Estimated by a model fitted to DFT

We ran ML-HSE06 on Sn replacing a Zr atom paired with a vacant O site in monoclinic ZrO2 (space group P21/c) and found that its binding energy (positive if they attract) (Sn_Zr(0) + v_O(+2) → Sn_Zr–v_O(+2)) is 0.42 eV.
When F at a site normally held by O with substitutional I on the O site as its nearest neighbour in β-Ga2O3 is calculated with ML-estimated HSE06, the E_B (neutral) is -0.14 eV.
We ran estimated HSE06 on one N atom in an interstitial position immediately neighbouring Lu occupying one Y site in bixbyite Y2O3 and found that its fixed-charge binding energy for Lu_Y(0) + N_i(+1) → Lu_Y–N_i(+1) is 0.22 eV.
We ran ML-predicted HSE06 on Ga substituting for Si as a nearest neighbour of Ag at a site normally held by Si in Si-I and found that its fixed-charge binding energy for Ag_Si(+1) + Ga_Si(-1) → Ag_Si–Ga_Si(0) is 1.16 eV.
When the Fe-on-Ga substitution next to the K_In substitutional defect in crystalline InGaZnO4, with Ga and Zn ordered in rows is calculated with surrogate HSE06, the equilibrium binding energy at the conduction band's bottom is -0.2 eV.
When a hydrogen atom at an interstitial site beside substitutional sulfur on the oxygen sublattice in ferroelectric orthorhombic HfO2 is calculated with ML-predicted HSE06, the binding energy (positive if they attract) (between neutral defects) is 0.26 eV.
When Mn at a site normally held by In and Nb on the In sublattice side by side in bixbyite In2O3 is calculated with ML-predicted HSE06, the binding energy (positive if they attract) (Mn_In(+1) + Nb_In(+2) → Mn_In–Nb_In(+3)) is -0.46 eV.
We ran surrogate HSE06 on the Si_In-Sr_In complex in zinc-blende InP (space group F-43m) and found that its binding energy at E_F = the valence band's top is 0.39 eV.
We ran ML-predicted HSE06 on a vacancy on the Zr sublattice in the first coordination shell of one K atom in place of a host Zr atom in HfZrO4 (space group Pc) (an ordered alloy) and found that its fixed-charge binding energy for K_Zr(-3) + v_Zr(-2) → K_Zr–v_Zr(-5) is 0.81 eV.
We ran ML-predicted HSE06 on the Ti_Al-F_i pair in alpha-Al2O3 (space group R-3c) and found that its defect-pair binding energy for Ti_Al(+1) + F_i(+1) → Ti_Al–F_i(+2) is -0.22 eV.
When the Si_Ga-Ni_i complex in wurtzite GaN is calculated with estimated HSE06, the energy lowering upon pairing, Si_Ga(+1) + Ni_i(+1) → Si_Ga–Ni_i(+2) is -0.6 eV.
When a single F atom replacing As as a nearest neighbour of one Be atom in place of a host Ga atom in zinc-blende GaAs is calculated with ML-estimated HSE06, the binding energy (positive if they attract) (between neutral defects) is 1.45 eV.